Machine-learning estimates, not calculations

ML-predicted r2SCAN gives the +3 state of mobile interstitial Cl in bixbyite Y2O3 a migration enthalpy of 1.98 eV. ML-HSE06 predicts that the Ge_Si-Cu_i complex in α-quartz SiO2 in P3221 (remark: shallow levels aren't counted) has a (+2/+1) level measured from the valence band maximum of 1.32 eV. ML-HSE06 gives the C_Ga substitutional defect with Y on the Ga sublattice as its nearest neighbour in wurtzite GaN (remark: shallow levels aren't counted) a transition level for +1/0 relative to the VBM of 3.04 eV. surrogate HSE06 gives a complex of a single Li interstitial and a single Li atom replacing Ti at nearest-neighbour separation in anatase TiO2 in I41/amd a complex binding energy for total charge +2 of 0.35 eV. ML-predicted HSE06 gives Na occupying one Hf site adjacent to a single Hf vacancy in polar orthorhombic HfO2 (remark: shallow levels aren't counted) a transition level above valence band (-3/-5) of 2.27 eV. ML-estimated HSE06 predicts that a complex of silicon at an arsenic site and tin in place of one boron atom in cubic BAs has a binding energy when E_F lies at the valence band's top of 0.69 eV. estimated HSE06 gives Hf on Ga's site next to interstitial Be in beta-Ga2O3 in C2/m a fixed-charge binding energy for Hf_Ga(+1) + Be_i(+2) → Hf_Ga–Be_i(+3) of -0.78 eV. ML-estimated HSE06 gives interstitial Cr next to interstitial N in silicon (remark: shallow levels aren't counted) a transition level above valence band (+1/0) of 0.42 eV. surrogate HSE06 gives a W_Sc substitution beside F on the O site in cubic Sc2O3 a Fermi-level-dependent binding energy at the conduction band's bottom of 1.02 eV. estimated HSE06 gives the Mo_Al-Cu_i complex in alpha-Al2O3 in R-3c a binding energy (positive if they attract) (Mo_Al(+3) + Cu_i(+2) → Mo_Al–Cu_i(+5)) of -1.96 eV. estimated HSE06 predicts that Sr at a site normally held by Ga adjacent to the Si-on-Ga substitution in zinc-blende GaAs has a neutral complex dissociation energy of 1.7 eV. ML-HSE06 predicts that F occupying one C site in the first coordination shell of F on the C sublattice in 4H-SiC in P63mc has a binding energy (positive if they attract) (F_C(0) + F_C(0) → F_C–F_C(0)) of 2.36 eV. estimated HSE06 gives a single I atom replacing S directly beside C occupying one S site in cubic ZnS (remark: shallow levels aren't counted) a thermodynamic charge transition level (+1/0) from the valence band of 0.79 eV. estimated HSE06 predicts that C substituting for O beside Ba replacing a Zr atom in monoclinic ZrO2 (remark: shallow levels aren't counted) has a +2/-1 charge-state transition energy above the VBM of 3.34 eV. surrogate HSE06 hybrid DFT gives Mg on In's site next to interstitial vanadium (V, which isn't a vacancy) in zinc-blende InP in F-43m (remark: shallow levels aren't counted) a transition level above valence band (+1/0) of 1.02 eV. ML-predicted HSE06 gives a nearest-neighbor pair of a sulfur atom occupying a germanium site and gold at a germanium site in germanium a binding energy, neutral complex from neutral partners of 1.83 eV. estimated HSE06 predicts that the nearest-neighbour pair of Te substituting for C and As occupying one C site in diamond has a binding energy with the Fermi level at the conduction band's bottom of 1.7 eV. estimated HSE06 gives K on Al's site next to interstitial H in wurtzite AlN in P63mc a stabilization energy of the pair in K_Al(-1) + H_i(+1) → K_Al–H_i(0) of 2.06 eV. ML-HSE06 gives molybdenum on the calcium site paired with a hydrogen interstitial in fluorite CaF2 a reaction energy gain for Mo_Ca(0) + H_i(+1) → Mo_Ca–H_i(+1) of 1.9 eV. ML-predicted HSE06 gives one Li atom in an interstitial position directly beside a single Sn vacancy in rutile SnO2 (remark: shallow levels aren't counted) a position of the +1/0 level above the VBM of 1.31 eV. ML-HSE06 gives a complex of Mn substituting for Ga and the N-on-P substitution at nearest-neighbour separation in zinc-blende GaP a charge-neutral pair binding energy of 0.37 eV. surrogate HSE06 predicts that the Li_Mo-Re_Mo pair in 2H-MoS2 has a reaction energy gain for Li_Mo(-2) + Re_Mo(+1) → Li_Mo–Re_Mo(-1) of 1.12 eV. estimated HSE06 gives interstitial Lu atoms in charge state +3 in GeO2 (α-quartz) a migration enthalpy of 0.7 eV. ML-estimated HSE06 predicts that the first-neighbour pair formed by Mg on the W sublattice and the Be interstitial in 2H-WSe2 in P63/mmc has a binding energy (positive if they attract) (Mg_W(-3) + Be_i(+1) → Mg_W–Be_i(-2)) of 1.97 eV. surrogate HSE06 gives the 1NN complex of an interstitial K atom with substitutional N on the O site in ZrSiO4 in I41/amd a Fermi-level-dependent binding energy at mid-gap of 0.64 eV. estimated HSE06 gives substitutional Ga on the W sublattice next to a N interstitial in bulk 2H-WS2 an energy released by the reaction Ga_W(-2) + N_i(0) → Ga_W–N_i(-2) of 1.21 eV. ML-estimated HSE06 predicts that a nearest-neighbor pair of a Mg atom occupying a B site and Li on the B site in bulk hexagonal BN (remark: shallow levels aren't counted) has a ε(+1/0) − E_V of 1.32 eV. ML-estimated HSE06 gives Zn substituting for Al immediately neighbouring a single W atom replacing Al in B3 AlAs a binding energy (positive if they attract) (W_Al(0) + Zn_Al(-1) → W_Al–Zn_Al(-1)) of 0.08 eV. ML-predicted HSE06 gives the Al_Zn-Mn_Zn pair in crystalline InGaZnO4, with Ga and Zn ordered in rows a binding energy (positive if they attract) (Al_Zn(+1) + Mn_Zn(+2) → Al_Zn–Mn_Zn(+3)) of -0.6 eV. ML-predicted HSE06 predicts that a nearest-neighbor pair of a vacant Zr site and a Mg_Zr substitution in Hf0.5Zr0.5O2 in hafnia's polar orthorhombic form, with Hf and Zr in alternate (001) planes (remark: shallow levels aren't counted) has a transition level for -4/-6 relative to the VBM of 2.42 eV. ML-HSE06 gives the nearest-neighbour configuration of the S_O substitutional defect and Sc on the In sublattice in bixbyite In2O3 in Ia-3 a binding energy (positive if they attract) (between neutral defects) of -0.05 eV. ML-estimated HSE06 gives Ca on Ti's site next to Sn on Ti's site in tetragonal SrTiO3 (remark: shallow levels aren't counted) a transition level above valence band (0/-2) of 0.87 eV.